Predictions of a model fitted to DFT for real and hypothetical materials (not simulated directly).

According to ML-DFT-r2SCAN, As1 Ba2 Pd6 Zn1 (C2/m) has a mean interband ε2 from 800 to 2500 nm of 22.
At the ML-r2SCAN+rVV10 with HSE06 band edges level, a film of GeTe(110) (Fm3̄m) on Ba₄Ta₂O₉(0001) (P6₃/m), lattice match 2 shows a conduction offset (film less substrate) of -4.1 eV.
According to ML-DFT-r2SCAN, HfPd4Ga2Al (P-3m1) has a states at Fermi level of 0.48 per eV per atom.
At the ML-DFT-r2SCAN level, V4AuGaAs2 (P-6m2) shows a cohesive energy of 4.2 eV/atom.
At the ML-DFT-r2SCAN level, FeCuPdRu3 (Pmna) shows an interband ε2 (2 eV) of 35.
At the ML-DFT-r2SCAN level, Ba2 Ca1 Ge3 Sc4 (P4̄m2) shows an interband ε2 (3 eV) of 11.
At the ML-DFT-r2SCAN level, Ba2 In5 Sc3 (Ibam) shows a resistivity times mean free path along worst axis of 61 ×10⁻¹⁶ Ω m².
At the ML-r2SCAN and r2SCAN+rVV10 level, Au1 Ba1 Ca1 Sb1 (F4̄3m) shows an electronic polarisability of 26 Å³ per formula unit.
According to ML-DFT-r2SCAN, Au1 In4 O1 Sb1 (P3m1) has an interband ε2 (2 eV) of 23.
According to ML-r2SCAN+rVV10, La3HfGa5 (P63/mcm) has a least unscreened plasma energy over polarisations of 2.2 eV.
At the ML-DFT-r2SCAN level, Sn1 Sr1 Y1 (Pbam) shows a cohesive energy with spin-orbit coupling of 3.7 eV/atom.
According to ML-DFT-r2SCAN, Ag2 Bi4 Cs7 Ga8 In1 (Pbca) has a r2SCAN gap without the coupling of 1.0 eV.